# Machine-learning estimates for real and hypothetical materials

Q: What does ML-r²SCAN+rVV10 give for amorphous Ti54Ge22La17Nb7 oxide (remark: a learned potential made the glass)?
A: The gravimetric density is 4.6 g/cm3.

Task: estimate the ML-DFT (r2SCAN) result for the (11-20) surface of InTiSbO6 in #149 (from the bulk band edges).
Answer: ionization potential (IP) 8.1 eV

Task: estimate the ML-DFT (r2SCAN) result for SmZnGa in P63/mmc.
Answer: Drude plasma frequency 3.5 eV

Q: What does ML-DFT (r2SCAN) give for the Mo2S3/CdS(0001) interface?
A: The interfacial energy σ is 0.6 J/m2.

Task: estimate the ML-DFT (r2SCAN) result for MgCd12P6Br2O27 in #64.
Answer: valence-band hole effective mass 4 mₑ

Q: What does ML-DFT (r2SCAN) give for SrCa3Sn2 in Pmc21?
A: The bulk modulus K is 33 GPa.

Q: What does ML-DFT (r2SCAN) give for GaP3O9 in #14?
A: The predicted E_gap is 6.1 eV.

Task: estimate the ML-r²SCAN+rVV10 result for C8H23AgN2O5 in #2.
Answer: bulk modulus K 16 GPa

Q: What does ML-r²SCAN with HSE06's shift give for amorphous Pb74Zn26 (remark: a learned potential made the glass; this method failed a lab check)?
A: The predicted optical band gap (Tauc) is 1.2 eV.

Task: estimate the ML-r²SCAN with hybrid band edges result for a-Sm0.8Hf0.2O0.97N0.42 in contact with GaN (remark: a learned potential made the glass; this method failed a lab check; 4f levels left out).
Answer: conduction band offset (Sm0.8Hf0.2O0.97N0.42 relative to GaN) 0.9 eV

Q: What does ML-DFT (r2SCAN) give for Sr2RhON in #123?
A: The ΔH_f is -1.4 eV per atom.

Task: estimate the ML model of a learned potential result for amorphous Se41Te37Sb22.
Answer: specific mass 5.4 g/cm3

Task: estimate the ML-r²SCAN with HSE06 band edges result for nitrogen substituting for sulfur (NS) in Ag2CdGeS4 in #31 (in the growth that favours it most) (remark: further charges may be stable).
Answer: defect formation energy E^f for a mid-gap Fermi level 3.0 eV

Q: What does ML-hybrid DFT (HSE06) give for a neutral selenium vacancy (VSe) in CoMnSe3 in #147 (Se-rich)?
A: The ΔE_f is 1.7 eV.

Task: estimate the ML-r²SCAN+rVV10 with HSE06 band edges result for a cesium vacancy (VCs) in Cs4ZnAs2 in #166 (remark: further charges may be stable).
Answer: (-1/0) charge transition level above the VBM 0.4 eV

Task: estimate the ML-r²SCAN+rVV10 result for amorphous Ag14S79Te7 (remark: a learned potential made the glass).
Answer: E_form 0.1 eV per atom

Task: estimate the ML-r²SCAN+rVV10 result for TiN(001) on scheelite-type BaWO4(001) (remark: this method failed a lab check).
Answer: work of separation 0.7 J/m2

Q: What does ML-r²SCAN+rVV10 with HSE06 band edges give for a Pt3Si(110) contact to CuBS2(101) (remark: this method failed a lab check)?
A: The electron injection barrier is 1.8 eV.

Task: estimate the ML-DFT (r2SCAN) result for TiAl7SiAg3Ru in #47.
Answer: Drude plasma frequency 3.8 eV

Task: estimate the ML model of a dielectric-dependent hybrid + spin-orbit coupling result for La0.5Bi0.5Al0.25Sc0.75O3/LaScO3 on NaNbO3(001) (remark: this method failed a lab check).
Answer: CBM of LaScO3 relative to La0.5Bi0.5Al0.25Sc0.75O3 1.8 eV

Q: What does ML-DFT (r2SCAN) give for the (111) surface of Li12MgNi12In4Ge16 in #217?
A: The E_surf is 0.9 J/m2.

Task: estimate the ML-DFT (r2SCAN) result for the (100) surface of CaPS in Pnma (from the bulk band edges).
Answer: ionization potential (IP) 3.5 eV

Q: What does ML-DFT (r2SCAN) give for the (001) surface of WPd in #51?
A: The r2SCAN-calculated adsorption energy E_ads for NH3 is -0.8 eV.

Q: What does ML-DFT (r2SCAN) give for the (102) surface of ordered Ti0.5Zr0.5O2 in #4?
A: The r2SCAN-calculated adsorption energy E_ads for CO is -0.6 eV.

Task: estimate the ML-r²SCAN+rVV10 result for amorphous Sn75Nb22Zn3 oxide (remark: a learned potential made the glass).
Answer: E_form -2.0 eV per atom

Task: estimate the ML-hybrid DFT (HSE06) result for NaPu2F6 in I4/mmm.
Answer: predicted E_gap 0.0 eV

Task: estimate the ML-r²SCAN with HSE06 band edges result for the Nb3Rh/AlGaAs2(001) interface (remark: this method failed a lab check).
Answer: electron injection barrier 0.8 eV

Task: estimate the ML-r²SCAN+U result for CuCo11O16 in #10 (remark: without LO-TO splitting).
Answer: top zone-centre optical mode 691 cm^-1

Q: What does ML-r²SCAN+rVV10 give for RhNiTe2 in bilayer form (remark: this method failed a lab check)?
A: The work of separation is 0.64 J/m2.

Task: estimate the ML-r²SCANh result for In3CuB8Ir4O24 in #2 (remark: without LO-TO splitting).
Answer: top zone-centre optical mode 1331 cm^-1

Task: estimate the ML-RPBE result for the (001) surface of Mn2Fe4Cu in #139.
Answer: E_ads(N) from RPBE -1.1 eV

Q: What does ML-r²SCAN+rVV10 give for CuH31C27S3N6O10 in #9?
A: The predicted E_gap is 1.5 eV.